crystal & space group & theory & limiting efficiency of a 0.5-micrometre-thick solar cell based on the direct absorption spectrum [%] \\
\hline
Be2Tl4SiPbS8 & No. 6 & ML-r2SCAN+rVV10 shifted to the HSE06 gap & 11.9 \\
BaSrS$_2$ & No. 123 & ML-r2SCAN+rVV10 shifted to the HSE06 gap & 2.5 \\